A fitted model's guesses for materials that may not exist (not calculations)

ML-r2SCAN meta-GGA predicts that Ir3CoBa2Si4 (space group P-4m2) has a minimum unscreened plasma energy over polarizations of 2.0 eV.

ML-r2SCAN meta-GGA predicts that Zn2Ge (space group P-62m) has a minimum unscreened plasma energy over polarizations of 4.2 eV.

ML-r2SCAN meta-GGA gives Pd2LaSb2 (space group P4/nmm) a minimum unscreened plasma energy over polarizations of 2.9 eV.

ML-r2SCAN meta-GGA gives Zn7Ni5Ca (space group Imm2) a minimum unscreened plasma energy over polarizations of 3.3 eV.

ML-r2SCAN meta-GGA gives Y12Al7Ge (space group I4/mcm) a minimum unscreened plasma energy over polarizations of 1.2 eV.

ML-r2SCAN+rVV10 gives Sc16Te3 (space group R-3m) a minimum unscreened plasma energy over polarizations of 1.1 eV.

ML-r2SCAN meta-GGA gives IrNi2Sc4 (space group R-3m) a minimum unscreened plasma energy over polarizations of 3.4 eV.

ML-r2SCAN meta-GGA gives AlCuRhTi (space group F-43m) a minimum unscreened plasma energy over polarizations of 3.8 eV.

ML-r2SCAN meta-GGA predicts that Ti5SiSb3 (space group Pnma) has a minimum unscreened plasma energy over polarizations of 1.6 eV.

ML-r2SCAN meta-GGA gives Ni2VP3 (space group Pmc21) a minimum unscreened plasma energy over polarizations of 2.6 eV.

ML-r2SCAN meta-GGA predicts that In2CuGe2N5 (space group Pmmm) has a minimum unscreened plasma energy over polarizations of 0.8 eV.

ML-r2SCAN meta-GGA predicts that Co4Ga24Y6Tb3Ca3 (space group Pmn21) has a minimum unscreened plasma energy over polarizations of 1.1 eV.

ML-r2SCAN meta-GGA predicts that Au2AlY3 (space group P4/mmm) has a minimum unscreened plasma energy over polarizations of 3.5 eV.

ML-r2SCAN+rVV10 predicts that Sb8As3PSe4 (space group R-3m) has a minimum unscreened plasma energy over polarizations of 1.5 eV.

ML-r2SCAN meta-GGA predicts that InAu5Ag4 (space group P4/mmm) has a minimum unscreened plasma energy over polarizations of 7.1 eV.

ML-r2SCAN meta-GGA gives AuPd5Sn12Y3Sr4 (space group Imm2) a minimum unscreened plasma energy over polarizations of 2.1 eV.